Surrogate-model predictions

[ML-estimated r2SCAN] silicon, interstitially diffusing In in the -1 charge state: long-range migration barrier = 1.01 eV
[surrogate HSE06] GaN [P63mc], interstitially diffusing Ti with charge +4, wurtzite: hopping barrier for long-range diffusion = 1.84 eV
[ML-r2SCAN] SiC [P63mc], interstitial Ti diffusion, 4H, charge +1: migration enthalpy = 2.79 eV
[surrogate r2SCAN] ZnSe [F-43m], S interstitial with charge +2, zinc-blende: hopping barrier for long-range diffusion = 0.79 eV
[ML-estimated r2SCAN] YOF [R-3m], interstitial As diffusion, rhombohedral, charge -1: migration enthalpy = 1.18 eV
[ML-predicted r2SCAN] WSe2, +2 state of Ge(i), bulk 2H: migration barrier = 1.43 eV
[ML-estimated r2SCAN] Si3N4 [P63/m], +1 state of mobile interstitial Sb, β-phase: migration enthalpy = 0.09 eV
[surrogate r2SCAN] TiSi2, Si-site Mn with an adjacent Si vacancy, C54: diffusion barrier = 1.3 eV
[ML-predicted HSE06] GaSb [F-43m], Y migration by the interstitial mechanism, zinc-blende, charge +1: migration barrier = 1.33 eV
[estimated HSE06] ZnTe [F-43m], +1 state of Au_i, zinc-blende: migration enthalpy = 0.36 eV
[ML-predicted HSE06] ZrO2 [P42/nmc], mobile interstitial Sb in the +3 charge state, tetragonal: hopping barrier for long-range diffusion = 1.83 eV
[ML-HSE06] diamond, Si atom at an interstitial site with charge +2: migration barrier = 2.6 eV
[ML-r2SCAN] Ge, W_Ge with a neighbouring V_Ge in the +1 charge state, diamond-cubic: rate-limiting migration barrier = 1.64 eV
[ML-r2SCAN] AlAs, interstitial Pd atoms in the +2 charge state, zinc-blende: activation energy for migration = 0.82 eV
[surrogate r2SCAN] TiO2, interstitially diffusing W with charge +4, rutile: rate-limiting migration barrier = 1.75 eV
[ML-HSE06] SrTiO3 [I4/mcm], interstitial molybdenum diffusion, tetragonal, charge +4: activation energy for migration = 2.59 eV
[surrogate HSE06] α-Al2O3, Ag interstitial, q = 0: migration barrier = 1.33 eV
[surrogate DFT-HSE06] LaAlO3 [R-3c], vanadium migration by the interstitial mechanism, rhombohedral, charge +3: migration barrier = 1.64 eV
[surrogate HSE06] CdTe [F-43m], migration of interstitial helium, zinc-blende, charge 0: migration barrier = 0.54 eV
[ML-r2SCAN] WC-type TaN, vacancy-mediated Hf_Ta (V_Ta partner): migration barrier = 4.16 eV
[ML-r2SCAN] Cu2O [Pn-3m], migration of interstitial N, cuprite, charge 0: hopping barrier for long-range diffusion = 0.9 eV
[ML-estimated r2SCAN] MgO [Fm-3m], interstitial B [+1], rock-salt: rate-limiting migration barrier = 2.22 eV
[ML-predicted r2SCAN] wurtzite BeO, Ga on O moving with a neighbouring V_O carrying total charge +1: energy barrier for diffusion (excluding formation) = 3.68 eV
[estimated r2SCAN] GeO2, -1 state of I on interstitial sites, rutile: activation energy for migration = 0.6 eV
[ML-estimated r2SCAN] TaC [Fm-3m], F hopping via vacancies, rock-salt, on C's site, paired with a vacancy of C: migration enthalpy = 2.92 eV
[surrogate r2SCAN] LiTaO3 [R3c], interstitial silicon diffusion, rhombohedral, charge 0: hopping barrier for long-range diffusion = 0.99 eV
[estimated r2SCAN] BAs [F-43m], H atom at an interstitial site carrying total charge +1, zinc-blende: migration barrier = 0.61 eV
[ML-estimated r2SCAN] MoS2, Pt(i) [+1], bulk 2H: migration barrier = 0.93 eV
[surrogate r2SCAN] SiO2 [P3221], interstitial Nb diffusion, α-quartz, charge +5: migration barrier = 1.21 eV
[estimated r2SCAN] zinc-blende GaP, Au(i)^+1: migration energy = 0.52 eV
[surrogate r2SCAN] bixbyite In2O3, interstitial H in the -1 charge state: migration energy = 1.36 eV
[ML-r2SCAN] ZnO [P63mc], migration of interstitial Mo, wurtzite, charge +2: energy barrier for diffusion (excluding formation) = 1.05 eV